ML estimates for materials that may not exist:

compound  symmetry  system  theory  electron effective mass [m_e]
Ca₂S₅TiZn  No. 36  -  ML-r²SCAN  1.0
Cl₈MnPbTl₂  No. 7  -  ML-r2SCAN+rVV10  2.7
Al₂P₂Se₉  No. 64  -  ML-r²SCAN  1.5
ZnCu2Si3Ru2O13  P4/mmm  -  ML-r2SCAN+U  8
BaIn₂O₆Sr₂  No. 139  -  ML-r²SCAN  0.4
AsLiS₄Sr  No. 11  -  ML-r2SCAN+rVV10  0.7
C₂₆H₃₂Cl₂MnN₄O₂  No. 2  -  ML-r2SCAN+rVV10  9
Bi₃O₁₂Y₅  No. 229  -  ML-r²SCAN  1.9
Na₂SiSnTe₄  No. 82  carriers: electrons  ML-HSE06 with spin-orbit coupling where it matters, over all directions  0.6
Ga₂Nd₄O₉  No. 7  -  ML-r²SCAN  0.5
F₁₁RbSb₂  No. 56  -  ML-r²SCAN  0.9
Cl₅CoCs₂K  No. 46  -  ML-r2SCAN+U+rVV10  41